Machine-learning estimates for real and hypothetical materials:

Q: What does ML-r2SCAN+rVV10 give for In3AlSb4 [I-42m] (remark: without LO-TO splitting)?
A: The highest optical phonon frequency at Γ is 305 cm⁻¹.

Task: estimate the ML-r2SCAN+rVV10 result for a-As46Se45Te9 (remark: a learned potential made the glass).
Answer: gravimetric density 4.6 g/cc

Task: estimate the ML-r2SCAN+rVV10 result for the (100) face of triclinic Ba2ThO4 [P-1, No. 2].
Answer: γ_surf 0.7 J m⁻²

Task: estimate the ML-r2SCAN+rVV10 result for amorphous 44.8SnO2–21.2Ta2O5–33.9SiO2 (mol%) (remark: a learned potential made the glass).
Answer: formation energy -2.5 eV atom⁻¹

Task: estimate the ML-r2SCAN result for orthorhombic YLa2ZrO8 [Cmmm, No. 65].
Answer: modulus of rigidity (G) 48 GPa

Task: estimate the ML-r2SCAN+U and HSE06 result for monoclinic SrMg2Ni3F12 [P21, No. 4].
Answer: static εr 7

Task: estimate the ML-r2SCAN+rVV10 result for the (100) surface of CoAsTe [Pbca] (from the bulk band edges).
Answer: valence band maximum below the vacuum level 5.1 eV

Task: estimate the ML-r2SCAN+rVV10 result for a Pmmn CuTe(001)/I41/a BaMoO4(001) junction (remark: this method failed a lab check).
Answer: W_sep 0.3 J m⁻²